# Learned estimates of DFT results

| Compound | Space group | Method | Result |
|---|---|---|---|
| orthorhombic CaK<sub>2</sub>Br<sub>4</sub> | Fdd2, No. 43 | ML-r2SCAN+SOC | spin-splitting parameter α of the valence band 0.0832 eV Å |
| hexagonal Ga<sub>9</sub>Co<sub>2</sub>Sr | P6/mmm, No. 191 | ML-DFT-r2SCAN | interband ε<sub>2</sub> at 1.5 eV 41.2 |
| orthorhombic Ba<sub>2</sub>Y<sub>2</sub>TiBi<sub>3</sub>B<sub>10</sub>Pt<sub>3</sub> | Amm2, No. 38 | ML-DFT-r2SCAN | R at λ = 650 nm 47.1 % |
| monoclinic Cu<sub>2</sub>Rb<sub>2</sub>O<sub>3</sub> | C2/m, No. 12 | ML-r2SCAN shifted to the HSE06 gap | Δn(589 nm) 0.65 |
| cubic InP(110)/rhombohedral ZnPdF<sub>6</sub>(01-12) stack | - | ML-r2SCAN+rVV10 | potential step due to the interface dipole -2.73 eV |
| La3Ag3Sb7Te3Rh3 | I-43d | ML-r2SCAN+rVV10 and r2SCAN | mean LO phonon frequency ω<sub>LO</sub> 17.9 meV |
| trigonal CeMgV<sub>2</sub>O<sub>8</sub> | P-3m1, No. 164 | ML-r2SCAN+U | in-plane electron effective mass m*<sub>ab</sub> 33 m_e |
| CoWO3(SeO4) | Pmmn | ML-r2SCAN+U | theoretical density 5.49 g/cm3 |